Estimates for ideal, clean interfaces

At the surrogate r²SCAN+rVV10 level, a film of TiSi2 (111) (Fddd) on CuInO2 (11-20) (R-3m) (remark: this method failed a lab check: work of separation) shows a separation work of 1.9 J/m². According to surrogate r²SCAN+rVV10, a film of TaSi2 (10-10) (P6422) on GaAs (110) (F-43m) (remark: this method failed a lab check: work of separation) has a separation work of 1.8 J/m².